## LiPd (P-6m2, no. 187)
ML-r²SCAN+rVV10 results
ΔE<sub>f</sub>: -0.37 eV per atom

## GaAs<sub>0.8125</sub>Sb<sub>0.1875</sub>/Si<sub>0.75</sub>Ge<sub>0.25</sub>, coherently strained to (001)-oriented Si<sub>0.5625</sub>Ge<sub>0.4375</sub>
ML-HSE06 with spin–orbit coupling results
remark: this method failed a lab check
conduction-band edge of Si<sub>0.75</sub>Ge<sub>0.25</sub> above that of GaAs<sub>0.8125</sub>Sb<sub>0.1875</sub>: -0.37 eV